Machine-learning estimates, not calculations

| Compound | Method | Ideal work of separation [J/m²] |
|---|---|---|
| Fm-3m Co(110) on Pnma TiSi(001) | ML-estimated r2SCAN+rVV10 | 3.4 |